Surrogate-model predictions for known or invented materials

GaSi3N5 (P-6, No. 174), (21-31) facet; an ML model of the study of adsorption in HSE06+D4 (starting from r²SCAN's structures); adsorption energy of O by HSE06+D4 0.85 eV
La2Pd5Ge (I4/mmm, No. 139), (001) facet; an ML model of the study of adsorption in HSE06 (starting from r²SCAN's structures); adsorption energy of F by HSE06 -1.48 eV
GaTc2Ce (Pmma, No. 51), (001) facet; ML-RPBE; adsorption energy of H by RPBE -0.23 eV
In2CaSe4 (I-4, No. 82), (110) facet; ML-BEEF-vdW, on RPBE's structures; adsorption energy of N by BEEF-vdW 1.69 eV
SnNi3Si (Pnma, No. 62), (001) facet; ML-RPBE; adsorption energy of N by RPBE 0.71 eV
NiEr5S4 (I4/m, No. 87), (110) facet; ML-RPBE; adsorption energy of CO by RPBE -1.63 eV
Hf6Te15Rh4 (Pnma, No. 62), (001) facet; ML-DFT (r2SCAN); adsorption energy of O by r2SCAN -0.42 eV
Mg2NiCo (Pmn2_1, No. 31), (101) facet; ML-RPBE; adsorption energy of H by RPBE -0.59 eV
NiCoGe4 (P4/mmm, No. 123), (101) facet; ML-RPBE; adsorption energy of N by RPBE 1.19 eV
SrMnGe3S10 (R3c), (11-20) surface; an ML model of the study of adsorption in HSE06+D4 (starting from r²SCAN+rVV10's structures); adsorption energy of CO by HSE06+D4 -0.58 eV
Gd2Co4BMo2N3 (R-3m, No. 166), (0001) facet; ML-RPBE; adsorption energy of N by RPBE -0.32 eV
Rh3Te8 (R-3, No. 148), (10-11) facet; ML-RPBE; adsorption energy of CO by RPBE -1.12 eV